Estimated by a model fitted to DFT

At the ML-predicted HSE06 level, the complex formed by a lithium interstitial defect and magnesium substituting for hafnium in o-HfO2 (Pca21, no. 29) (remark: shallow levels aren't counted) shows a transition level above valence band (+1/-1) of 0.97 eV.